At the ML-r²SCAN+rVV10 level, TlCaIrCl6 (P312) shows a predicted band gap of 2.40 eV.
According to ML-r²SCAN with HSE06 band edges, H_i in Ca2GeO4 (dicalcium germanate) (Pnma, #62) (in the growth limit that most favours this defect) (remark: further charges may be stable) has a formation energy with Fermi level in mid gap of 0.60 eV.
According to ML-r²SCAN with HSE06 band edges, V_Hf in HfSi3P2O12 (P1, #1) (remark: further charges may be stable) has a transition level above valence band (+1/0) of 0.87 eV.
According to ML-r²SCAN, a-SiO2/a-HfO2 (oxide layer: 75% Gd + 25% Ba) (remark: a learned potential made the glass; this method failed a lab check; the HfO2 is largely crystalline) has a threshold shift of -0.748 V.
According to ML-r²SCAN+rVV10 with HSE06 band edges, a WC-type MoP(10-10) contact on tetragonal CdGeAs2(101) (remark: this method failed a lab check) has an electron barrier of 0.17 eV.
At the ML-r²SCAN level, melt-quenched amorphous Mg0.63Si0.31Y0.06O1.34 (remark: a learned potential made the glass) shows a static dielectric constant of 8.9.
At the ML-r²SCAN+rVV10 with HSE06 band edges level, 1L antimonene in contact with Ti(0001) (remark: this method failed a lab check) shows an electron barrier of 0.84 eV.
According to ML-r²SCAN, LiInPo2 (Pna21) has an electronic permittivity of 8.02.
At the ML-r²SCAN+rVV10 level, melt-quenched amorphous Al0.5Ta0.31La0.19O1.81 (remark: a learned potential made the glass) shows a formation energy of -3.28 eV/atom.
According to ML-HSE06 with spin-orbit coupling where it matters, over all directions, LaNO4 (P21/c, #14) has a mean electron mass of 3.6 electron masses.
According to ML-r²SCAN, Pt3(TeO)2(PO4)4 (P-1, #2) has a shear modulus of 36.0 GPa.
At the ML-r²SCAN+rVV10 level, Li4BaAs2 (R-3m, #166) shows a bulk modulus of 38.2 GPa.
At the ML-r²SCAN+rVV10 level, monolayer PbI2 on Cu(100) shows a unrelaxed work of separation of 0.48 J/m².
At the ML-r²SCAN+rVV10 with HSE06 band edges level, monolayer PdSe2 on Mo(111) (remark: this method failed a lab check) shows an electron barrier of 1.29 eV.
According to ML-r²SCAN+rVV10, the La3CuAs2Te2 (1 0 0) surface (Fdd2, #43) (from the bulk band edges) has an ionization potential of 4.23 eV.
At the ML-r²SCAN level, the V3Fe (2 1 0) surface (P4/mmm, #123) shows a work function of 3.98 eV.
At the ML model of a learned potential level, melt-quenched amorphous La0.36Al0.29Si0.24Mg0.11O1.565 shows a density of 4.26 g/cm³.
According to ML-r²SCAN, Na2PdIn (P4/mmm, #123) has a bulk modulus of 32.0 GPa.
According to ML-PBE0, P_Si in SiSe2 (silicon(IV) selenide) (P42/mnm, #136) (remark: further charges may be stable) has a transition level above valence band (0/-1) of 0.92 eV.
At the ML-HSE06 with spin–orbit coupling level, the interface of In0.25Al0.75As0.4375P0.5625 with MgS0.5625Te0.4375 (substrate: GaAs(001)) (remark: this method failed a lab check) shows an electron barrier from the first layer into the second of 0.29 eV.
At the ML-r²SCAN+rVV10 level, Rb5Nb2S4Cl9 (P1, #1) (evaluated at temperature T = 300 K) shows an isotopically pure lattice thermal conductivity of 0.49 W/(m K).
At the ML-r²SCAN level, neutral V_N in Sc18Sn6Ge2C3N5 (C2/m, #12) (under nitrogen-rich conditions) shows a defect formation energy of 4.80 eV.
According to ML-r²SCAN, the ScTiSn2 (0 0 1) surface (P4/mmm, #123) has a surface energy of 0.91 J/m².
According to ML-r²SCAN, Ca2PbZr3O9 (Pnma, #62) has a mean electron mass of 1.07 electron masses.